Rough figures, taken from calculations and perturbed at random

ferroelectric orthorhombic hafnium(IV) oxide, nearest-neighbor Zr_Hf–C_O pair by approximate HSE06 -> trap level Et − Ev (+3/+1) 2.43 eV
4H-carborundum, nearest-neighbor V_C–B_C pair by approximate HSE06 -> trap depth Ec − Et (0/-1) 1.49 eV